Estimated by a model fitted to DFT

## P63/mmc Re(0001) on Fm-3m NaF(100)
estimated r²SCAN+rVV10 results
remark: this method failed a lab check: work of separation
work of separation per unit area: 0.46 J/m2

## C2/m TaAs2(10-1) on Pmmn TaNi3(100)
estimated r²SCAN+rVV10 results
work of separation per unit area: 2.77 J/m2

## Sb(0001) (R-3m) with a V₃B₄(001) (Immm) overlayer
estimated r²SCAN+rVV10 results
work of separation per unit area: 2.01 J/m2

## Sb₂Se₃(101) (Pnma) with an Ag(100) (Fm-3m) overlayer
estimated r²SCAN+rVV10 results
remark: this method failed a lab check: work of separation
work of separation per unit area: 0.8 J/m2

## K₂PtCl₆(100) (Fm-3m) with a BaNb₄O₆(001) (P4/mmm) overlayer
estimated r²SCAN+rVV10 results
remark: this method failed a lab check: work of separation
work of separation per unit area: 0.95 J/m2

## ZrRu(100) (Pm-3m) with a SrGa₄(101) (I4/mmm) overlayer
estimated r²SCAN+rVV10 results
work of separation per unit area: 3.67 J/m2

## Bi₂S₃(100) (Pnma) with a Bi₂Te₃(0001) (R-3m) overlayer
estimated r²SCAN+rVV10 results
work of separation per unit area: 0.24 J/m2

## Cu₂CdSnTe₄(001) (I-42m) with an InBr(010) (Cmcm) overlayer
estimated r²SCAN+rVV10 results
work of separation per unit area: 0.4 J/m2

## Pnma ZrGe(110) on P63/mmc Nb4AlC3(0001)
estimated r²SCAN+rVV10 results
work of separation per unit area: 3.37 J/m2

## Sr₄P₂O(101) (I4/mmm) with a MgH₂(100) (P4₂/mnm) overlayer
estimated r²SCAN+rVV10 results
work of separation per unit area: 0.78 J/m2

## BeTe(110) (F-43m) with a CoGe₂(111) (Cmce) overlayer
estimated r²SCAN+rVV10 results
remark: this method failed a lab check: work of separation
work of separation per unit area: 0.72 J/m2

## CoGe₂(110) (Cmce) with a Ti₂O(01-11) (P-3m1) overlayer
estimated r²SCAN+rVV10 results
work of separation per unit area: 3.34 J/m2

## P-1 CaGe2O5(010) on P63/mmc WS2(0001)
estimated r²SCAN+rVV10 results
work of separation per unit area: 0.27 J/m2

## Pa-3 PtP2(100) on P4mm BaTiO3(100)
estimated r²SCAN+rVV10 results
work of separation per unit area: 1.38 J/m2

## TaC(100) (Fm-3m) with a Ti₃AlN(100) (Pm-3m) overlayer
estimated r²SCAN+rVV10 results
work of separation per unit area: 2.62 J/m2

## Ta₂C(10-10) (P-3m1) with a TiB₂(10-12) (P6/mmm) overlayer
estimated r²SCAN+rVV10 results
work of separation per unit area: 5.27 J/m2